Estimated by a model fitted to DFT

Task: estimate the ML-estimated HSE06 result for Ca on Al's site next to F on O's site in corundum (Al2O3).
Answer: stabilization energy of the pair in Ca_Al(-1) + F_O(+1) → Ca_Al–F_O(0) 0.96 eV

Task: estimate the surrogate HSE06 result for one Mn atom in an interstitial position next to Ti occupying one Hf site in monoclinic HfO2 (remark: shallow levels aren't counted).
Answer: transition level above valence band (+4/+3) 1.35 eV

Q: What does ML-estimated HSE06 give for a vacancy of Si next to interstitial Co in 4H-SiC (remark: shallow levels aren't counted)?
A: The transition level above valence band (-1/-2) is 2.51 eV.

Task: estimate the ML-HSE06 result for aluminum in place of one zinc atom next to substitutional yttrium on the gallium sublattice in crystalline InGaZnO4, with Ga and Zn ordered in rows.
Answer: binding energy for Al_Zn(+1) + Y_Ga(0) → Al_Zn–Y_Ga(+1) 0.07 eV

Task: estimate the ML-predicted HSE06 result for Al on Ga's site next to Se on O's site in β-Ga2O3.
Answer: binding energy (positive if they attract) (Al_Ga(0) + Se_O(+4) + 2 h⁺ → Al_Ga–Se_O(+6)) 0.41 eV

Q: What does ML-predicted HSE06 give for a substitutional Li impurity at the Ga site next to a vanadium interstitial defect in GaN?
A: The E_bind for E_F = E_v + E_g/2 (positive if bound) is 3.99 eV.

Task: estimate the ML-predicted HSE06 result for the nearest-neighbour configuration of a single Zn atom replacing Al and the Sn-on-Al substitution in 2H-AlN.
Answer: reaction energy gain for Sn_Al(-1) + Zn_Al(-1) → Sn_Al–Zn_Al(-2) -0.31 eV

Task: estimate the ML-HSE06 result for bromine substituting for silicon beside substitutional arsenic on the silicon sublattice in diamond cubic Si (Fd-3m).
Answer: stabilization energy of the pair in As_Si(+1) + Br_Si(+1) → As_Si–Br_Si(+2) 0.4 eV